Machine-learning estimates, not calculations

crystal	space group	system	method	result
anatase TiO2	-	Al_Ti-F_i pair	surrogate HSE06	E_B (neutral) 0.71 eV
C	Fd-3m	P on the C site next to a Fe atom at an interstitial site	ML-predicted HSE06	neutral binding energy 1.75 eV